Estimates from a network trained on simulations for known or invented materials (not calculations):

Crystal	Space group	Case	Theory	Result
Sn5Ge5Se8S2	R-3, No. 148	(11-20) surface plane	ML-RPBE	E_ads(S) from RPBE 0.36 eV
Re2C	R3m	(01-18) surface	an ML model of the study of adsorption in HSE06+D4 (starting from r2SCAN's structures)	energy of adsorption of sulfur from D4-corrected HSE06 -3.12 eV
Nb3MnPo16O6	I4/m, No. 87	(120) surface plane	ML-RPBE	E_ads(O) from RPBE 1.02 eV
ZnZr(BO3)2	R-3	(10-14) surface	an ML model of the study of adsorption in HSE06 (starting from r2SCAN's structures)	adsorption energy E_ads of H at the HSE06 level 0.93 eV